BaNaTeF (R-3m) was studied in ML-r2SCAN+rVV10, where its predicted energy band gap equals 2.74 eV. A F atom occupying a Te lattice site (FTe) in AsAuTe (Pca21) (in the growth that favours it most) was studied in ML-r2SCAN+rVV10 with HSE06 band edges (remark: further charges may be stable), where its midgap formation energy equals 1.67 eV. amorphous TaSiSnOx (Ta:Si:Sn = 66:28:6) was studied in ML-r2SCAN+rVV10 (remark: a learned potential made the glass), where its Young's modulus (Y) equals 82 GPa. The (110) surface of Ba3Mn12Te3O32 (C2/m) (from the bulk band edges) was studied in ML-DFT (r2SCAN), where its valence band maximum below the vacuum level equals 5.13 eV. Within ML-DFT (r2SCAN), the Ga_Zn + Zn_Ga antisite pair in GaN8Zn6 (Fm-3m) (charge: 0) is found to have a ΔE for site exchange of a nearby atom pair of -0.02 eV. GeSiTb2Zn2 (P63mc) was studied in ML-hybrid DFT (HSE06) (remark: 4f levels left out), where its predicted energy band gap equals 0.00 eV. a Hf2O5Ti(112) slab (Cmcm) was studied in ML-DFT (r2SCAN), where its valence band maximum below the vacuum level equals 3.23 eV. monoclinic Ag2SiS3 (001) with a hexagonal Mg (10-11) overlayer was studied in ML-r2SCAN+rVV10 with HSE06 band edges (remark: this method failed a lab check), where its n-type Schottky barrier height equals 0.58 eV. A Ni atom occupying a Mg lattice site (NiMg) in MgSe2Zn (P-4m2) was studied in ML-r2SCAN+rVV10 with HSE06 band edges (remark: further charges may be stable), where its charge-state transition level (+/0) referenced to the VBM equals 0.42 eV. Within ML-r2SCAN, averaged at 300 K, over all directions, TlPaO3 (Pm-3m) is found to have an average effective mass of holes of 0.66 m₀. Fd-3m MgCu2(110) on Pm-3m SrTl(110) was studied in ML-r2SCAN+rVV10 (remark: this method failed a lab check), where its work of separation per unit area equals 1.90 J m⁻². Within an ML model of the study of adsorption in HSE06 (starting from r2SCAN's structures), an AlTi2Zn(110) slab (Fm-3m) is found to have an E_ads(O) from HSE06 of -2.78 eV.